These calculated values have been blurred a little, so none is exact

Calculations on substitutional platinum complexed with interstitial fluorine in diamond cubic silicon with approximate HSE06 yield an E_bind (energy released on pairing) for EF at midgap of 0.76 eV.

Calculations on a hafnium substitutional on silicon complexed with interstitial lithium in quartz (silica) [#154] with approximate HSE06 yield an E_bind (energy released on pairing) for EF at midgap of 0.24 eV.

Calculations on substitutional tin complexed with interstitial hydrogen in cubic diamond (carbon) with approximate HSE06 yield an E_bind (energy released on pairing) for (Sn_C-H_i) (q = 0) formed from Sn_C (q = 0) + H_i (q = 0) of -0.02 eV.

With approximate HSE06, we obtain for a vacancy on the oxygen sublattice complexed with interstitial hydrogen in HfO2 (hafnium oxide) [#29] an E_bind (energy released on pairing) for (V_O-H_i) (q = +3) formed from V_O (q = +2) + H_i (q = +1) of -0.27 eV.